ML estimates for known or invented materials.

an ML model of a dielectric-dependent hybrid+SOC predicts that β-Al0.25In0.25Ga1.5O3/β-Al0.75Ga1.25O3 on β-In0.25Ga1.75O3(010) (remark: this method failed a lab check) has a conduction band offset Ec(second layer) − Ec(first layer) of 0.7 eV.
an ML model of a dielectric-dependent hybrid+SOC gives the interface of β-Al1.25In0.5Ga0.25O3 with β-Al0.75In0.5Ga0.75O3, coherently strained to (−201)-oriented β-Al0.5Ga1.5O3 (remark: this method failed a lab check) a conduction band offset Ec(second layer) − Ec(first layer) of -0.4 eV.
an ML model of a dielectric-dependent hybrid+SOC predicts that the interface of β-(Al0.125Ga0.875)2O3 with β-Al0.5In0.5GaO3, coherently strained to (010)-oriented β-Ga2O3 (remark: this method failed a lab check) has a conduction band offset Ec(second layer) − Ec(first layer) of -0.4 eV.
an ML model of a dielectric-dependent hybrid+SOC gives the interface of LaInO3 with Ba0.5Sr0.5Zr0.25Ti0.75O3, coherently strained to (001)-oriented NdScO3 (remark: this method failed a lab check) a conduction band offset Ec(second layer) − Ec(first layer) of -1.6 eV.